Predictions of a model fitted to DFT for materials that may not exist (not first-principles results)

* gallium niobate (space group Pbcn), migration of the Ga vacancy, ion charge: 3, path: the easiest: ML-r2SCAN on a learned potential's paths barrier height for migration 1.8 eV
* Zn4InAlO7 (space group Cmmm), Zn migration by the vacancy mechanism, charge: 2, path: the easiest: ML-r2SCAN on a learned potential's paths barrier height for migration 0.7 eV
* CNAS (Ca3Al3NbSi2O14), diffusion of interstitial Ca, ion charge: 2, path: the easiest: ML-HSE06 on a learned potential's paths barrier height for migration 0.4 eV
* Li3O (space group Pm-3m), Li migration by the vacancy mechanism, charge: 1, path: the easiest: ML-HSE06 on a learned potential's paths barrier height for migration 0.2 eV
* MgTa5Ti6C9 (space group R-3m), migration of the Mg vacancy, path: the easiest: ML-r2SCAN on a learned potential's paths barrier height for migration 2.0 eV
* LaAl3Se6 (space group P21/m), diffusion of interstitial Se, path: the easiest: ML-r2SCAN+rVV10 on a learned potential's paths barrier height for migration 0.4 eV
* calcium antimonide (space group Ia-3), diffusion of interstitial Ca, ion charge: 2, path: the easiest: ML-HSE06 on a learned potential's paths barrier height for migration 0.8 eV
* In2Sn2O7 (space group Fd-3m), migration of the O vacancy, ion charge: -2, path: the easiest: ML-HSE06 on a learned potential's paths barrier height for migration 0.7 eV
* FrRh5S8 (space group C2/m), diffusion of interstitial S, path: the easiest: ML-r2SCAN+rVV10 on a learned potential's paths barrier height for migration 0.6 eV
* niobium pentoxide (space group I-4m2), migration of the O vacancy, ion charge: -2, path: the easiest: ML-r2SCAN+U on a learned potential's paths barrier height for migration 0.8 eV
* ScBi3Sb2Se9 (space group Fmm2), Se migration by the interstitial mechanism, path: the easiest: ML-HSE06 on a learned potential's paths barrier height for migration 0.5 eV
* SrMgSn2O6 (space group P1), diffusion of interstitial Mg, ion charge: 2, path: the easiest: ML-HSE06 on a learned potential's paths barrier height for migration 1.5 eV
* InAl3P4 (space group P-43m), diffusion of interstitial Al, ion charge: 3, path: the easiest: ML-r2SCAN on a learned potential's paths barrier height for migration 1.7 eV
* InBAsP (space group Imm2), migration of the In vacancy, ion charge: 3, path: the easiest: ML-r2SCAN on a learned potential's paths barrier height for migration 1.5 eV
* Ni3As2S8 (space group P-3m1), migration of the Ni vacancy, ion charge: 2, path: the easiest: ML-HSE06 on a learned potential's paths barrier height for migration 1.3 eV
* CsNi(SCN)3 (space group P21/c), migration of the Cs vacancy, ion charge: 2, path: the easiest: ML-r2SCAN on a learned potential's paths barrier height for migration 0.6 eV